Surrogate-model predictions

Within estimated HSE06, Mg on Ge's site next to Si on O's site in rutile GeO2 in P42/mnm is found to have a binding energy E_b (> 0 is attractive) for Mg_Ge⁻ + Si_O⁶⁺ → (Mg_Ge-Si_O)⁵⁺ of 4.66 eV.
The F_O–Cu_i pair in theta-Al2O3 was studied in ML-estimated HSE06, where its binding energy E_b (> 0 is attractive) for F_O⁺ + Cu_i²⁺ → (F_O-Cu_i)³⁺ equals -1.02 eV.
The P_Ga–Li_i pair in wurtzite GaN in P63mc, hexagonal was studied in ML-predicted HSE06, where its binding energy E_b (> 0 is attractive) for Fermi energy at the conduction band edge equals 0.58 eV.
The Mg_In–Se_O pair in bixbyite In2O3 was studied in ML-predicted HSE06, where its binding energy E_b (> 0 is attractive) for Mg_In⁻ + Se_O²⁺ → (Mg_In-Se_O)⁺ equals 1.53 eV.
The N_O–Si_Sn pair in alpha-OSn in P4/nmm, tetragonal was studied in ML-predicted HSE06, where its binding energy E_b (> 0 is attractive) for N_O⁻ + Si_Sn⁰ + h⁺ → (N_O-Si_Sn)⁰ equals 0.29 eV.
The Ba_B–Ta_B pair in h-BN was studied in ML-HSE06, where its binding energy E_b (> 0 is attractive) for Fermi energy at mid-gap equals 2.25 eV.
As on Zn's site next to Cl on Te's site in ZnTe in F-43m was studied in ML-HSE06, where its binding energy E_b (> 0 is attractive) for As_Zn⁻ + Cl_Te⁺ → (As_Zn-Cl_Te)⁰ equals 1.09 eV.
Within ML-HSE06, interstitial N next to interstitial N in monoclinic HfO2 in P21/c is found to have a binding energy E_b (> 0 is attractive) for N_i³⁻ + N_i³⁻ → (N_i-N_i)⁶⁻ of -1.05 eV.
Within ML-predicted HSE06, the Ga_Mo–Se_S pair in 2H-MoS2 is found to have a binding energy E_b (> 0 is attractive) for neutral defects of 0.11 eV.
The Mo_Al–Y_Al pair in w-AlN was studied in ML-predicted HSE06, where its binding energy E_b (> 0 is attractive) for Mo_Al³⁺ + Y_Al⁰ → (Mo_Al-Y_Al)³⁺ equals 0.06 eV.
The As_C–Ti_Si pair in 4H-CSi was studied in ML-predicted HSE06, where its binding energy E_b (> 0 is attractive) for Fermi energy at the valence band edge equals 0.46 eV.
Within ML-estimated HSE06, the S_O–Li_i pair in sinoite (N2OSi2) is found to have a binding energy E_b (> 0 is attractive) for S_O⁰ + Li_i⁺ → (S_O-Li_i)⁺ of 0.21 eV.
Within ML-estimated HSE06, the Li_In–Si_In pair in zinc-blende InP is found to have a binding energy E_b (> 0 is attractive) for Fermi energy at the valence band edge of 0.32 eV.
The Lu_Ti–Va_O pair in rutile (O2Ti) was studied in surrogate HSE06, where its binding energy E_b (> 0 is attractive) for Lu_Ti⁰ + Va_O²⁺ → (Lu_Ti-Va_O)²⁺ equals 0.1 eV.
The Ag_Si–Au_Ge pair in zinc-blende GeSi in F-43m, cubic (an ordered alloy) was studied in ML-estimated HSE06, where its binding energy E_b (> 0 is attractive) for Ag_Si⁻ + Au_Ge⁻ → (Ag_Si-Au_Ge)²⁻ equals 0.84 eV.
The Ti_Y–Ti_Y pair in cubic O3Y2 was studied in ML-predicted HSE06, where its binding energy E_b (> 0 is attractive) for Ti_Y⁻ + Ti_Y⁻ → (Ti_Y-Ti_Y)²⁻ equals 0.12 eV.